Approximate values from a learned model for real and hypothetical materials (not simulated directly):

| compound | symmetry | system | functional | remark | result |
|---|---|---|---|---|---|
| Bi₂F₁₂Ni | P1̄ | - | ML-DFT-HSE06 | - | electronic permittivity 2.52 |
| Nd₂O₇Si₂ | C2/m | (1 1 0) surface plane, from the bulk band edges | ML-DFT-r2SCAN | 4f levels left out | ionization energy 6.41 eV |
| Ru₇Sn₆Th₄ | Im3̄m | (1 1 0) surface plane | ML-r2SCAN+rVV10 | - | surface energy 1.74 J/m2 |
| Ge₅K₁₆Li₂Te₈ | I4̄m2 | T/K = 300 | ML-DFT-r2SCAN | - | isotopically pure lattice thermal conductivity 0.48 W/(m K) |
| Fm-3m Rh(111) on P21/m ZrSe3(001) | - | - | ML-r2SCAN+rVV10 with HSE06 band edges | this method failed a lab check | electron barrier 0.13 eV |
| film of Si(100) on trigonal Pr₂O₃(0001), coincidence cell 3 | - | - | ML-r2SCAN+rVV10 with HSE06 band edges | 4f levels left out | valence offset (film less substrate) 3.02 eV |
| Cu₃MgPd₄ | P4/mmm | - | ML-DFT-r2SCAN | - | bulk modulus 154 GPa |
| Al₃Ba–a-Al₂O₃ interface | - | - | ML-DFT-r2SCAN | a learned potential made the glass | unrelaxed work of separation 1.37 J/m² |